Estimates, from a fitted model

# ML-estimated band gap [electron volts]; ML-estimated atomic volume [Å³]; ML-estimated heat of formation [eV/at.]
CsLuTe3Zn is 1.8, 35.0, -1.21
SnAgLa3S7 is 2.4, 23.6, -1.74
Al0.71Ga0.29As is 2.2, 22.6, -0.55
CsCd4Sb0.06P2.94 is 1.1, 25.7, -0.30
LaV2BrO9 is 2.9, 14.71, -2.14
K2P3 is 1.4, 28.5, -0.52
TiAg3LiSe4 is 1.7, 24.1, -0.69
Ba0.99Ca0.01ZrO3 is 4.9, 14.72, -3.70
Cd0.39Ca0.61O is 3.8, 13.47, -2.52
Ge0.32W0.68S2 is 1.6, 19.76, -0.68
AuIS2 is 1.6, 26.8, 0.02
K2Al3CuTe6 [C2/c] is 1.8, 31.9, -0.80
Cu2ZnSnS1.42Se2.58 is 1.2, 21.9, -0.52
KYW2O6 is 0.9, 12.52, -2.56
Cu2ZnSn0.17Ge0.83S4 [I-4, #82] is 2.0, 18.95, -0.59
Lu2BeTe4 is 1.1, 29.4, -1.17
Cu6H5Cl7S3O11 is 3.2, 14.68, -0.98
B2FeInO6 is 2.7, 9.72, -2.24
Sr2SiSe3.2Te0.8 is 2.3, 28.7, -1.52
CaS3Ti4O12 is 2.5, 12.60, -2.59
AlFeY2O6 is 2.5, 10.90, -3.26
Cu2PtGeSe4 is 1.0, 21.4, -0.32
K0.2Cs1.8NaErI6 is 3.8, 44.7, -1.69
AgSnKS3 is 2.2, 26.1, -0.71